Machine-learning estimates for known or invented materials.

When YRh$_2$ on top of Si(110) is calculated with ML-r2SCAN with HSE06 band edges (remark: this method failed a lab check), the n-SBH is 0.53 eV.
When a neutral vacancy on the selenium sublattice in CuBaSe [P2$_1$3, cubic] (Se-rich chemical potentials) is calculated with ML-DFT (r2SCAN), the defect formation energy is 3.76 eV.
We ran ML-DFT (r2SCAN) on Zr$_8$N$_5$ [R$\bar{3}$m, rhombohedral] and found that its unscreened plasma frequency is 2.82 eV.
We ran ML-DFT (r2SCAN) on the (11$\bar{2}$3) surface plane of Ni$_4$Sb$_3$Te$_5$ [R3, rhombohedral] and found that its γ$_{surf}$ is 0.50 J/m2.
We ran ML-hybrid DFT (HSE06) on the (110) surface plane of trilithium niobate (Li$_3$NbO$_4$) [Pmn2$_1$, orthorhombic] (from the bulk band edges) and found that its E$_{vac}$ − E$_{VBM}$ is 7.52 eV.
When Ba2Nb2As2H2O13 [P41212] is calculated with ML-DFT (r2SCAN), the incompressibility is 72 GPa.
When a neutral O vacancy in GaRe4SbO12 [Cmm2] (O-rich) is calculated with ML-DFT (r2SCAN), the defect formation energy is 3.92 eV.
When melt-quenched amorphous (ZnO)$_{0.81}$(HfO$_2$)$_{0.19}$ is calculated with ML-r2SCAN+rVV10 (remark: a learned potential made the glass), the E-modulus is 98 GPa.
We ran ML-r2SCAN+rVV10 on C$_{22}$H$_{14}$Br$_2$Cl$_4$N$_6$O$_2$Zn [C2, monoclinic] and found that its electron band mass is 7.5 mₑ.
We ran ML-r2SCAN+D3 on melt-quenched amorphous As$_{25}$Sb$_{23}$Se$_{52}$ (remark: a learned potential made the glass) and found that its ΔE$_f$ is -0.08 eV atom⁻¹.
We ran ML-r2SCAN+rVV10 on NaTlCsSb [P$\bar{3}$m1, trigonal] and found that its hole effective mass is 0.79 mₑ.
We ran ML-hybrid DFT (HSE06) on GaGe$_{11}$F$_{24}$ [P1, triclinic] and found that its predicted band gap is 4.69 eV.